Surrogate-model predictions

{"compound": "α-Al2O3", "space_group": "R-3c", "system": "C_O-Sn_Al pair", "method": "ML-predicted HSE06", "remark": "shallow levels aren't counted", "position of the +3/+1 level above the VBM [eV]": 2.46}
{"compound": "β-Ga2O3", "system": "Nb substituting for Ga beside substitutional Fe on the Ga sublattice", "method": "estimated HSE06", "remark": "shallow levels aren't counted", "+2/+1 charge-state transition energy above the VBM [eV]": 2.62}
{"compound": "wurtzite ZnO", "space_group": "P63mc", "system": "complex of Al in place of one Zn atom and Nb in place of one Zn atom", "method": "ML-predicted HSE06", "binding energy (positive if they attract) (Fermi level at the conduction band's bottom) [eV]": -0.5}
{"compound": "TiC", "space_group": "Fm-3m", "system": "Nb hopping via vacancies, rock-salt, on Ti's site, paired with a vacancy of Ti", "method": "ML-r2SCAN", "migration barrier [eV]": 5.33}
{"compound": "wurtzite AlN", "system": "Fe on Al's site next to Li on Al's site", "method": "ML-estimated HSE06", "binding energy of the complex formed via Fe_Al(0) + Li_Al(+1) → Fe_Al–Li_Al(+1) [eV]": 0.42}
{"compound": "C", "space_group": "Fd-3m", "system": "vacancy-assisted Ga on C sites (with V_C) carrying total charge -1, diamond-cubic", "method": "ML-estimated r2SCAN", "migration barrier [eV]": 8.69}
{"compound": "cubic Sc2O3", "system": "C replacing an O atom paired with substitutional Li on the Sc sublattice", "method": "surrogate HSE06", "binding energy of the complex formed via C_O(+6) + Li_Sc(-1) → C_O–Li_Sc(+5) [eV]": 3.24}
{"compound": "hafnon, HfSiO4", "system": "nearest-neighbor pair of an Y_Hf substitution and Na substituting for Hf", "method": "ML-estimated HSE06", "remark": "shallow levels aren't counted", "thermodynamic charge transition level (0/-1) from the valence band [eV]": 0.77}
{"compound": "bixbyite Y2O3", "system": "first-neighbour pair formed by Nb on the Y sublattice and the C-on-O substitution", "method": "ML-estimated HSE06", "remark": "shallow levels aren't counted", "ε(+1/0) referenced to the valence band edge [eV]": 3.1}
{"compound": "β-Si3N4", "system": "Ca_Si substitutional defect paired with the O_i defect at nearest-neighbour distance", "method": "ML-predicted HSE06", "neutral binding energy [eV]": 1.66}
{"compound": "zinc-blende CdTe", "system": "Sn_int(0)", "method": "ML-predicted r2SCAN", "energy barrier for diffusion (excluding formation) [eV]": 0.65}
{"compound": "bulk 2H-MoS2", "system": "nearest-neighbor pair of Na substituting for Mo and a Ge atom occupying a Mo site", "method": "ML-predicted HSE06", "complex binding energy for total charge -3 [eV]": 0.12}
{"compound": "GaP", "space_group": "F-43m", "system": "interstitial Re, q = +1, zinc-blende", "method": "surrogate r2SCAN", "hopping barrier for long-range diffusion [eV]": 1.24}
{"compound": "α-BeO", "system": "substitutional Ca on the Be sublattice next to the O vacancy", "method": "ML-HSE06", "remark": "shallow levels aren't counted", "thermodynamic -2/-4 level above the valence band [eV]": 9.09}
{"compound": "diamond-cubic Ge", "space_group": "Fd-3m", "system": "substitutional Se on the Ge sublattice beside Bi substituting for Ge", "method": "ML-HSE06", "pair binding energy at total charge +3 [eV]": -0.58}
{"compound": "BAs", "space_group": "F-43m", "system": "Ca(i) with charge +2, zinc-blende", "method": "ML-estimated r2SCAN", "kinetic barrier to long-range diffusion [eV]": 1.94}
{"compound": "GaSb-I", "system": "complex of the Y-on-Ga substitution and the P-on-Sb substitution at nearest-neighbour separation", "method": "ML-HSE06", "binding energy (positive if they attract) (P_Sb(0) + Y_Ga(0) → P_Sb–Y_Ga(0)) [eV]": 0.35}
{"compound": "Si", "space_group": "Fd-3m", "system": "Ag_Si with a neighbouring V_Si carrying total charge -2, diamond-cubic", "method": "estimated r2SCAN", "migration barrier [eV]": 1.56}
{"compound": "zinc-blende InP", "space_group": "F-43m", "system": "substitutional Sn on the In site as a nearest neighbour of substitutional I on the P site", "method": "surrogate HSE06", "remark": "shallow levels aren't counted", "transition level below conduction band (+3/+1) [eV]": 0.65}
{"compound": "α-SnO", "space_group": "P4/nmm", "system": "Lu on the Sn site next to the Sn vacancy", "method": "estimated HSE06", "fixed-charge binding energy (q = -3) [eV]": -0.25}
{"compound": "rhombohedral LaAlO3", "system": "tin substituting for lanthanum next to a V_Al vacancy", "method": "surrogate HSE06", "remark": "shallow levels aren't counted", "ε(+1/-2) − E_V [eV]": 1.01}
{"compound": "4H-SiC", "system": "nearest-neighbor pair of interstitial Ni and a Cl atom occupying a C site", "method": "estimated HSE06", "energy lowering upon pairing, Cl_C(0) + Ni_i(0) → Cl_C–Ni_i(0) [eV]": 1.09}
{"compound": "NiSi2", "space_group": "Fm-3m", "system": "tungsten migration by the vacancy mechanism, fluorite-type, on Ni's site, paired with a vacancy of Ni", "method": "ML-estimated r2SCAN", "migration barrier [eV]": 3.24}
{"compound": "In0.5Ga0.5As, with In and Ga in alternate (001) planes (the real alloy is mostly random)", "system": "P atom occupying a Ga site beside La replacing a Ga atom", "method": "surrogate HSE06", "remark": "shallow levels aren't counted", "transition level for +1/0 relative to the VBM [eV]": 0.49}
{"compound": "zinc-blende ZnS", "system": "Al on the Zn site paired with a Zn vacancy [-1]", "method": "ML-HSE06", "hopping barrier for long-range diffusion [eV]": 1.64}
{"compound": "TiSi2", "system": "Al_Si bound to a nearest-neighbour Si vacancy, C54", "method": "estimated r2SCAN", "migration barrier [eV]": 1.13}
{"compound": "wurtzite GaN", "system": "complex of Sc occupying one Ga site and one Ni atom in an interstitial position at nearest-neighbour separation", "method": "surrogate HSE06", "binding energy (Fermi level at the valence band's top) [eV]": 0.25}
{"compound": "Ru", "system": "Lu_Ru–V_Ru complex, hcp", "method": "ML-estimated r2SCAN", "migration energy [eV]": 2.7}
{"compound": "monoclinic HfO2", "space_group": "P21/c", "system": "In on Hf's site next to Mn on Hf's site", "method": "surrogate HSE06", "binding energy (Fermi level at the host's own trapped hole's level) [eV]": 0.09}
{"compound": "rhombohedral YOF", "space_group": "R-3m, #166", "system": "interstitial vanadium diffusion, q = +5", "method": "ML-r2SCAN", "migration barrier [eV]": 2.08}
{"compound": "MgO", "space_group": "Fm-3m", "system": "C-on-O substitution and substitutional Te on the O site on neighbouring sites", "method": "ML-HSE06", "charge-conserving binding energy for C_O(0) + Te_O(0) → C_O–Te_O(0) [eV]": 1.49}
{"compound": "HfZrO4", "space_group": "Pc", "system": "nearest-neighbor pair of Ti in place of one Hf atom and a Ta_Hf substitution, an ordered alloy", "method": "ML-predicted HSE06", "binding energy (positive if they attract) (Ta_Hf(-3) + Ti_Hf(-2) → Ta_Hf–Ti_Hf(-5)) [eV]": -0.62}